According to ML-r2SCAN, triclinic Ag3(NO3)2(SCN) (P-1, No. 2) has an effective mass of holes of 3.5 m_0.
At the ML-r²SCAN+rVV10 level, neutral v_Te in trigonal germanium ditelluride (P-3m1, No. 164) (Te-rich) shows an E_f of 0.45 eV.
According to an ML model of a dielectric-dependent hybrid + SOC, the LaxBi1−xAlO3 (x = 0.5)/LaAlxLu1−xO3 (x = 0.75) interface on SrTiO3(001) (remark: this method failed a lab check) has a CBO (LaAl0.75Lu0.25O3 − La0.5Bi0.5AlO3) of 1.79 eV.
According to ML-r2SCAN, orthorhombic TlAgNpS3 (Cmcm, No. 63) has a CBM effective mass of 3.9 m_0.
According to ML-r²SCAN+rVV10, single-layer WS2 in contact with As(01-12) has an unrelaxed work of adhesion of 0.36 J/m^2.
At the ML-r2SCAN level, In2BeS4 (C2/m) shows an estimated electronic band gap of 1.55 eV.
At the ML-r²SCAN+rVV10 level, amorphous Al66Ti25La9 oxide (remark: a learned potential made the glass) shows a mass per unit volume of 3.78 g/cm3.
At the ML model of the study of adsorption in HSE06 (starting from r²SCAN's structures) level, a (11-23) slab of rhombohedral Hf3O (R-3c, No. 167) shows an adsorption energy E_ads of H at the HSE06 level of -1.37 eV.